Machine-learning estimates, not calculations

When In(101) on Ta-ended Ta2B(001) (CuAl2 structure) is calculated with surrogate r2SCAN+rVV10 (remark: this method has passed no lab check, and failed one on pairs that react), the ideal work of separation (W_sep) is 2.6 J m⁻².

We ran surrogate r2SCAN+rVV10 on Fm-3m LaSb (100)/Pnma BaSi2O5 (100) (remark: this method failed a lab check: work of separation) and found that its separation work is 0.55 J m⁻².

When Pt3Sn (111)/LaScO3 (001) is calculated with surrogate r2SCAN+rVV10 (remark: this method failed a lab check: a work of adhesion's change between two substrates), the ideal work of separation (W_sep) is 1.26 J m⁻².

We ran surrogate r2SCAN+rVV10 on Cmcm AgCuS (100)/R-3m MgAl2Se4 (0001) and found that its separation work is 0.25 J m⁻².

When P-4m2 InGaAs2 (100) [zincblende (110)]/R-3m RbYS2 (10-14) is calculated with surrogate r2SCAN+rVV10, the separation work is 0.49 J m⁻².

When I4/mmm In (110)/Pm-3n V3Sb (100) is calculated with surrogate r2SCAN+rVV10, the separation work is 2.6 J m⁻².

When P-62m Pd2Si(0001) on Fm-3m HfO2(111) is calculated with surrogate r2SCAN+rVV10 (remark: this method failed a lab check: work of separation), the separation work is 1.11 J m⁻².

When I4/m Ti5Te4 (100)/Fm-3m Rb2PbCl6 (110) is calculated with surrogate r2SCAN+rVV10 (remark: this method failed a lab check: work of separation), the separation work is 1.36 J m⁻².

When Cmcm YSi (111)/P63/mmc Hf (0001) is calculated with surrogate r2SCAN+rVV10, the separation work is 3 J m⁻².

We ran surrogate r2SCAN+rVV10 on Imma Zn2SnO4 (010) [spinel (110)]/Cmc21 Al4CO4 (010) and found that its separation work is 1.93 J m⁻².

When Pm-3m PrMg (110)/Pnma La2TiO5 (001) is calculated with surrogate r2SCAN+rVV10 (remark: this method failed a lab check: work of separation), the separation work is 1.87 J m⁻².

We ran surrogate r2SCAN+rVV10 on P63/mcm Zr5Ge3(0001) on Fm-3m PbS(111) (remark: this method failed a lab check: work of separation) and found that its separation work is 2.35 J m⁻².

We ran surrogate r2SCAN+rVV10 on P63/mmc Tm (0001)/P63/mmc Re (0001) and found that its separation work is 3.96 J m⁻².

We ran surrogate r2SCAN+rVV10 on Aea2 Si2CN4(100) on I-42m Cu2HgSiTe4(110) and found that its separation work is 0.76 J m⁻².

When Pnma PdSi(011) on I4/mmm TiGa3(101) is calculated with surrogate r2SCAN+rVV10, the separation work is 2.39 J m⁻².

When NiAl (110)/anatase-type TiO2 (101) is calculated with surrogate r2SCAN+rVV10 (remark: this method failed a lab check: a work of adhesion's change between two substrates), the ideal work of separation (W_sep) is 0.85 J m⁻².

We ran surrogate r2SCAN+rVV10 on Pnma Pt3Ge2(001) on R-3m SrSn2As2(0001) and found that its separation work is 0.8 J m⁻².

We ran surrogate r2SCAN+rVV10 on Co (0001)/S-terminated Ti2SC (0001) (remark: this method has passed no lab check, and failed one on pairs that react) and found that its ideal work of separation (W_sep) is 2.09 J m⁻².

We ran surrogate r2SCAN+rVV10 on Fm-3m Th (100)/R-3m Y2C (0001) and found that its separation work is 1.77 J m⁻².

We ran surrogate r2SCAN+rVV10 on I4/mmm TiAl3(001) on Pnma YCuS2(100) (remark: this method failed a lab check: work of separation) and found that its separation work is 1.33 J m⁻².

When Pm-3m ZrIr3 (110)/Fm-3m PbTe (100) is calculated with surrogate r2SCAN+rVV10 (remark: this method failed a lab check: work of separation), the separation work is 2.44 J m⁻².

When I-42d CuAlTe2 (110)/F-43m TiCoSb (110) is calculated with surrogate r2SCAN+rVV10, the separation work is 2.03 J m⁻².

We ran surrogate r2SCAN+rVV10 on I41md NbP (001)/Pm-3m Ni3Si (110) and found that its separation work is 5.3 J m⁻².

We ran surrogate r2SCAN+rVV10 on P63/mmc Pm(0001) on I4/mmm TiH2(112) and found that its separation work is 2.25 J m⁻².